Surrogate-model predictions

When the AgYTe2(100)/BeS(110) interface is calculated with ML-r2SCAN+rVV10, the work of separation per unit area is 0.5 J m-2.

We ran ML-r2SCAN+rVV10 on the LiZnP(110)/YSF(10-10) interface and found that its work of separation per unit area is 0.8 J m-2.

When the WC(10-10)/PdP2O6(010) interface is calculated with ML-r2SCAN+rVV10 (remark: this method failed a lab check: work of separation), the work of separation per unit area is 1 J m-2.

We ran ML-r2SCAN+rVV10 on the TiSi(110)/CaAg(010) interface and found that its work of separation per unit area is 1.6 J m-2.